| Crystal | Space group | System | Method | Remark | Ionisation energy [eV] |
|---|---|---|---|---|---|
| Tl4TiSnO6 | P21/m | (100) surface, from the bulk band edges | ML-HSE06 | - | 5.0 |
| monoclinic Sc2OSe2(010) surface | P21/c | from the bulk band edges | ML-HSE06 | - | 6.1 |
| tetragonal Al2SbN(110) surface | I-42d | from the bulk band edges | ML-r2SCAN+rVV10 | - | 5.0 |
| hexagonal Li3As (trilithium arsenide) | P63/mmc | (0001) surface plane, from the bulk band edges | ML-HSE06 | - | 3.2 |
| monoclinic CaRb(O2)2(100) surface | C2/m | from the bulk band edges | ML-r2SCAN | - | 4.2 |
| trigonal Ni3TiO5(3-2-12) surface | P-3 | from the bulk band edges | ML-r2SCAN+U | - | 6.0 |
| orthorhombic AlGa2Bi3O9(011) surface | Cmc21 | from the bulk band edges | ML-HSE06 | - | 6.9 |
| tetragonal In2SbN(110) surface | I-42d | from the bulk band edges | ML-r2SCAN | - | 4.7 |
| tetragonal Y2TiMoO8(112) surface | I-4 | from the bulk band edges | ML-r2SCAN+U | - | 7.4 |
| zinc-blende stannous telluride(100) surface | - | from the bulk band edges | ML-HSE06 | - | 4.5 |
| perovskite samarium orthochromite(010) surface | - | from the bulk band edges | ML-HSE06 | 4f levels left out | 5.9 |
| monoclinic C12H8Ag2GeN8(001) surface | C2/c | from the bulk band edges | ML-r2SCAN+rVV10 | - | 5.7 |
| monoclinic K2MnF5 (potassium pentafluoromanganate(III)) | C2/c | (11-2) surface plane, from the bulk band edges | ML-HSE06 | - | 7.3 |
| tetragonal Na2SBr6(101) surface | P4/mnc | from the bulk band edges | ML-HSE06 | - | 7.0 |
| Sc6MoO12 | R-3 | (21-31) surface, from the bulk band edges | ML-HSE06 | - | 7.7 |
| orthorhombic Cu2O(SO4) (copper(II) oxysulfate) | Pnnm | (110) surface plane, from the bulk band edges | ML-HSE06 | - | 8.7 |